Machine-learning estimates, not calculations

Q: What does ML-estimated r2SCAN+rVV10 give for C2/m HgCdO2(11-1) on I4/mmm Sr4P2O(001)?
A: The work per unit area to separate the interface into two free surfaces is 1.4 J/m2.

Task: estimate the ML-estimated r2SCAN+rVV10 result for the tetragonal TaAs(103)/monoclinic Nb2Se(100) interface.
Answer: work per unit area to separate the interface into two free surfaces 1.6 J/m2